Task: estimate the ML-r2SCAN+rVV10 with HSE06 band edges result for monolayer α-In2Se3 (tetrahedral In down) on Ni(100) (remark: this method failed a lab check).
Answer: electron barrier 0.23 eV

Task: estimate the ML-r2SCAN+rVV10 with HSE06 band edges result for the Ca2N/ZrSe3 monolayer contact (remark: this method failed a lab check).
Answer: electron barrier 0.23 eV

Q: What does ML-r2SCAN+rVV10 with HSE06 band edges give for monolayer InSe on Ir(111) (remark: this method failed a lab check)?
A: The electron barrier is 0.55 eV.

Q: What does ML-r2SCAN+rVV10 with HSE06 band edges give for the Zn(10-10)/MoTe2 monolayer contact (remark: this method failed a lab check)?
A: The electron barrier is 0.61 eV.

Q: What does ML-r2SCAN+rVV10 with HSE06 band edges give for monolayer InSe on NbN(100) (remark: this method failed a lab check)?
A: The electron barrier is 0.27 eV.

Q: What does ML-r2SCAN+rVV10 with HSE06 band edges give for the Tl(0001)/MoTe2 monolayer contact (remark: this method failed a lab check)?
A: The electron barrier is 0.35 eV.

Task: estimate the ML-r2SCAN+rVV10 with HSE06 band edges result for monolayer PtSe2 on MoSi2(110) (remark: this method failed a lab check).
Answer: electron barrier 0.85 eV

Task: estimate the ML-r2SCAN+rVV10 with HSE06 band edges result for the Rh(111)/Bi2Se3 monolayer contact (remark: this method failed a lab check).
Answer: electron barrier -0.66 eV